Estimated by a model fitted to DFT

compound & space group & system & theory & remark & result \\
\hline
cubic diamond (C) & - & Sn$_{\mathrm{C}}$–Co$_{\mathrm{i}}$ center & estimated HSE06 & - & binding energy (positive if they attract) (Sn_C(0) + Co_i(+1) → Sn_C–Co_i(+1)) -0.07 eV \\
molybdenite (MoS$_{2}$) & P6$_{3}$/mmc & Re$_{\mathrm{Mo}}$–Cu$_{\mathrm{i}}$ center & ML-estimated HSE06 & - & binding energy (positive if they attract) (Re_Mo(+1) + Cu_i(+1) → Re_Mo–Cu_i(+2)) -0.39 eV \\
diamond cubic Si & Fd-3m & Ag on Si's site next to In on Si's site & surrogate HSE06 & shallow levels aren't counted & transition level above valence band (+1/0) 0.17 eV \\
GaInO$_{4}$Zn & P2/m & I$_{\mathrm{O}}$–Sr$_{\mathrm{In}}$ center, alloy in an ordered configuration & ML-HSE06 & - & binding energy (positive if they attract) (Fermi level at the conduction band's bottom) 0.63 eV \\